According to ML-r2SCAN, Ca$_{4}$NiGa$_{3}$ [P$\bar{6}$2m] has a ρλ product along the best axis of 12.9 ×10⁻¹⁶ Ω m².
At the ML-r2SCAN level, HgPd5S [P4/mmm] shows a ρλ product along the best axis of 20.9 ×10⁻¹⁶ Ω m².
According to ML-r2SCAN, La$_{2}$Ru$_{4}$AlSn$_{3}$ [P$\bar{4}$m2] has a ρλ product along the best axis of 16.0 ×10⁻¹⁶ Ω m².
At the ML-r2SCAN level, Mn2NiPt9 [P4/mmm] shows a ρλ product along the best axis of 8.3 ×10⁻¹⁶ Ω m².
At the ML-r2SCAN level, Li$_{3}$Sr$_{3}$Ag [Imm2] shows a ρλ product along the best axis of 18.3 ×10⁻¹⁶ Ω m².
According to ML-r2SCAN, Sr$_{2}$Cu$_{4}$GeSb$_{3}$ [P$\bar{4}$m2] has a ρλ product along the best axis of 18.9 ×10⁻¹⁶ Ω m².
According to ML-r2SCAN, Sr$_{3}$CuIn [C2/m] has a ρλ product along the best axis of 26.6 ×10⁻¹⁶ Ω m².
At the ML-r2SCAN level, Sc3In2Si [P4/mmm] shows a ρλ product along the best axis of 14.9 ×10⁻¹⁶ Ω m².
According to ML-r2SCAN, Ca$_{2}$Mg$_{4}$AlGe$_{3}$ [P$\bar{4}$m2] has a ρλ product along the best axis of 18.8 ×10⁻¹⁶ Ω m².
According to ML-r2SCAN, BaPt5Ga [P4/mmm] has a ρλ product along the best axis of 12.9 ×10⁻¹⁶ Ω m².
At the ML-r2SCAN level, CaMg$_{2}$Ga$_{9}$ [R3] shows a ρλ product along the best axis of 11.6 ×10⁻¹⁶ Ω m².
At the ML-r2SCAN level, Nb2Ga3Pd14Au [I4mm] shows a ρλ product along the best axis of 22.2 ×10⁻¹⁶ Ω m².
At the ML-r2SCAN level, Ta11Ti11Ge12C6 [P3m1] shows a ρλ product along the best axis of 17.8 ×10⁻¹⁶ Ω m².
According to ML-r2SCAN, Pd4Pt3Cu2 [C2/m] has a ρλ product along the best axis of 8.7 ×10⁻¹⁶ Ω m².
According to ML-r2SCAN, ordered YGe$_{0.5}$Si$_{0.5}$ [Amm2] has a ρλ product along the best axis of 9.0 ×10⁻¹⁶ Ω m².
At the ML-r2SCAN level, U$_{4}$Zn$_{12}$Ni$_{2}$Ag$_{9}$Au$_{12}$ [Immm] shows a ρλ product along the best axis of 17.7 ×10⁻¹⁶ Ω m².